Calculated results with some random noise added

{"formula": "cubic Sc₂O₃", "case": "pair made of N substituting for O and Mg substituting for Sc (NO–MgSc)", "xc": "approximate hybrid DFT (HSE06)", "charge-state transition level (1+/0) referenced to the VBM [eV]": 2.17}
{"formula": "h-BN", "sg": "P63/mmc", "case": "C on N's site next to a vacancy of B", "xc": "approximate hybrid DFT (HSE06)", "remark": "C_N–v_B(+2) can rearrange into a lower defect; C_N–v_B(+1) can rearrange into a lower defect; C_N–v_B can rearrange into a lower defect", "charge-state transition level (2+/1+) under the CBM [eV]": 3.02}
{"formula": "alpha-quartz SiO2", "sg": "P3221", "case": "S on O's site next to Zr on Si's site", "xc": "approximate hybrid DFT (HSE06)", "E_bind ((S_O-Zr_Si)′ from S_O× + Zr_Si′, isolated defects minus complex) [eV]": 0.3}
{"formula": "Si2N2O", "sg": "Cmc21", "case": "S migration by the vacancy mechanism, orthorhombic, on N's site, paired with a vacancy of N, charge +2", "xc": "approximate DFT (r2SCAN)", "remark": "At the highest saddle the closed shell isn't the lowest electronic state", "migration barrier height along [0 0 1] [eV]": 4.24}
{"formula": "ZnSe", "case": "Li diffusing interstitially, +1 charge state", "xc": "approximate DFT (r2SCAN)", "migration barrier in all three dimensions [eV]": 0.36}
{"formula": "ZnGaInO₄", "sg": "P2/m", "case": "Ge diffusing interstitially, ordered crystalline, +4 charge state", "xc": "approximate DFT (r2SCAN)", "remark": "In r2SCAN a form with the displaced host atom further from the guest, or the host further rearranged, lies up to 0.9 eV below the lowest compact form", "migration barrier height along [0 1 0] [eV]": 0.77}
{"formula": "zircon (ZrSiO₄)", "case": "pair made of P substituting for Si and N substituting for O (PSi–NO)", "xc": "approximate hybrid DFT (HSE06)", "remark": "N_O–P_Si(+5) may not be converged; the host may rearrange around N_O–P_Si(+3); the host may rearrange around N_O–P_Si(+5)", "charge-state transition level (5+/3+) referenced to the VBM [eV]": 0.47}
{"formula": "bixbyite In₂O₃", "case": "pair made of Mg substituting for In and Mg substituting for In (MgIn–MgIn)", "xc": "approximate hybrid DFT (HSE06)", "E_bind ((Mg_In-Mg_In)′′ from Mg_In′ + Mg_In′, isolated defects minus complex) [eV]": -0.15}